# Values estimated by a neural network

ML-DFT (r2SCAN) predicts that the (10-11) surface of Ge [R-3m] has a vacuum work function of 4.71 eV.

ML-r2SCAN with HSE06 band edges gives GaN(0001) contacted by Ir₂Si (remark: this method failed a lab check) an electron barrier height of 1.23 eV.